Estimates, from a fitted model

compound | ML-estimated average atomic volume [Å³]
CoTa2NO5: 11.29
Rb2FeAs5O15: 14.70
Na₀.₈Fe₀.₂N₃ (C2/m): 14.35
Ce₂Sn₅Au₂: 24.7
NdN2H4Se6O7: 15.57
Sr₃Al₃TaSi₂O₁₄: 12.89
PCN₆H₃: 11.07
Li2CuCoC6N6: 15.86
La₅Mo₂Se₁₂: 24.9
PdCd5: 20.0
MgZrRhPt: 16.51
GaNi₂: 11.62
YbTa10Al2Ga6: 17.02
Cu₂H₆GeC₄N₄O₃: 12.06
CsGeSbO₅: 15.97
CaSnF₆: 17.77